Machine-learning estimates, not calculations

tetragonal Nb3Si(100)/tetragonal TiAl3(112) junction | estimated r2SCAN+rVV10 | work of separation: 3.53 J/m²
tetragonal Hf3Te2(001)/orthorhombic MgTi2O5(110) junction | estimated r2SCAN+rVV10 (remark: this method failed a lab check: work of separation) | work of separation: 0.36 J/m²
hexagonal Ti3SiC2(0001)/hexagonal Cr2AlC(0001) junction | estimated r2SCAN+rVV10 | work of separation: 4.79 J/m²
hexagonal NiSb(10-10)/tetragonal AgGaS2(110) junction | estimated r2SCAN+rVV10 (remark: this method failed a lab check: work of separation) | work of separation: 0.84 J/m²
Rh(111) deposited on AlF3(10−10) | estimated r2SCAN+rVV10 (remark: this method failed a lab check: a work of adhesion's change between two substrates) | work of separation: 0.25 J/m²
P6/mmm SrPd5(11-21) on Pmmn Cu3Ge(100) | estimated r2SCAN+rVV10 | work of separation: 2.94 J/m²
tetragonal WSi2(110)/cubic Li2S(111) junction | estimated r2SCAN+rVV10 (remark: this method failed a lab check: work of separation) | work of separation: 0.69 J/m²
Fe(110) deposited on MoO2(−101) | estimated r2SCAN+rVV10 (remark: this method has passed no lab check, and failed one on pairs that react) | work of separation: 2.3 J/m²
R-3m YOF(0001) on P-3m1 Er2O2Se(01-11) | estimated r2SCAN+rVV10 | work of separation: 0.62 J/m²
cubic YbHg(111)/cubic Cs(100) junction | estimated r2SCAN+rVV10 | work of separation: 0.82 J/m²
tetragonal TaRu(101)/orthorhombic BaPd(010) junction | estimated r2SCAN+rVV10 | work of separation: 2.05 J/m²
Pm-3m TiIr3(100) on I-4m2 KGa3(112) | estimated r2SCAN+rVV10 (remark: this method failed a lab check: work of separation) | work of separation: 3.6 J/m²
cubic HfRu(100)/cubic HfW2(110) junction | estimated r2SCAN+rVV10 | work of separation: 5.58 J/m²
cubic V3Sn(110)/cubic VTc(110) junction | estimated r2SCAN+rVV10 | work of separation: 5.31 J/m²
Mg(0001) deposited on zinc blende-type BN(110) | estimated r2SCAN+rVV10 (remark: this method failed its lab check) | work of separation: 0.84 J/m²
rhombohedral KSmS2(0001)/cubic CdS(111)B junction | estimated r2SCAN+rVV10 | work of separation: 0.64 J/m²
tetragonal MoB(001)/tetragonal ScVO4(101) junction | estimated r2SCAN+rVV10 (remark: this method failed a lab check: work of separation) | work of separation: 1.03 J/m²
cubic LuMg(111)/trigonal Ti3O(0001) junction | estimated r2SCAN+rVV10 | work of separation: 3.14 J/m²
F-43m DyNiSb(110) on F-43m YNiSb(110) | estimated r2SCAN+rVV10 | work of separation: 2.8 J/m²
cubic TmAu(111)/cubic LaPd3(100) junction | estimated r2SCAN+rVV10 | work of separation: 3.35 J/m²
Fm-3m GeTe(100) on Fm-3m CrN(100) | estimated r2SCAN+rVV10 | work of separation: 0.84 J/m²
cubic ScSb(100)/orthorhombic CsPbBr3(010) junction | estimated r2SCAN+rVV10 (remark: this method failed a lab check: work of separation) | work of separation: 0.66 J/m²
cubic Si(100)/orthorhombic Bi2TeO6(010) junction | estimated r2SCAN+rVV10 | work of separation: 3.35 J/m²
Pm-3m NiAl(110) on Fd-3m NdPt2(110) | estimated r2SCAN+rVV10 | work of separation: 3.11 J/m²